Calculated results with some random noise added

Compound & Space group & System & Method & Remark & Result \\
\hline
β-Ga2O3 & - & complex of Cl on the O site and Hf on the Ga site & approximate HSE06 & the host may rearrange around Cl_O–Hf_Ga(0); at or just beyond a band edge in HSE06 & transition level above valence band (+2/0) 3.92 eV \\
monoclinic HfO2 & - & complex of Ti at a site normally held by Hf and one Sc atom in place of a host Hf atom at nearest-neighbour separation & approximate HSE06 & the host may rearrange around Sc_Hf–Ti_Hf(+1) & +1/0 charge-state transition energy above the VBM 0.69 eV \\
crystalline InGaZnO4, with Ga and Zn ordered in rows & - & Li_Zn substitution paired with a V_Ga vacancy & approximate HSE06 & Li_Zn–v_Ga(-3) can rearrange into a lower defect; Li_Zn–v_Ga(-4) can rearrange into a lower defect; Li_Zn–v_Ga(-4) may not be converged; Li_Zn–v_Ga can rearrange into a lower defect & transition level above valence band (-3/-4) 2.62 eV \\
hafnon (HfSiO4) & - & La in place of one Hf atom paired with Y substituting for Hf & approximate HSE06 & a lower state of La_Hf–Y_Hf(+1) may be missing & E(+1/0) − E_VBM 0.08 eV \\
3C-SiC & - & one P atom in place of a host Si atom and O at a site normally held by C on neighbouring sites & approximate HSE06 & - & thermodynamic charge transition level (+3/+2) from the valence band 0.14 eV \\
monoclinic ZrO2 & - & niobium on the zirconium site next to a vacant zirconium site & approximate HSE06 & the host may rearrange around Nb_Zr–v_Zr(0) & transition level above valence band (0/-3) 1.75 eV \\
diamond cubic Si & Fd-3m & complex of Ge in place of one Si atom and a Cl atom at an interstitial site & approximate HSE06 & - & position of the +1/0 level above the VBM 1.47 eV \\
wurtzite AlN & P63mc & hafnium substituting for aluminum next to a zirconium atom occupying an aluminum site & approximate HSE06 & at or just beyond a band edge in HSE06 & -1/-2 level, VBM-referenced 5.29 eV \\
hexagonal GaN & - & substitutional Li on the Ga site and S substituting for N side by side & approximate HSE06 & - & position of the +1/0 level above the VBM 0.58 eV \\